Approximate values from a learned model for real and hypothetical materials (not calculations).

* glassy Sn–Ge–Se–S (8 at.% Sn, 25 at.% Ge, 33 at.% Se and 34 at.% S): ML-r2SCAN+rVV10 (remark: a learned potential made the glass) formation energy relative to the pure elements -0.2 eV per atom
* glassy silicon barium aluminum oxide (Ba/(Si+Ba+Al) = 0.18, Al/(Si+Ba+Al) = 0.14): ML-r2SCAN+rVV10 (remark: a learned potential made the glass) formation energy relative to the pure elements -3.1 eV per atom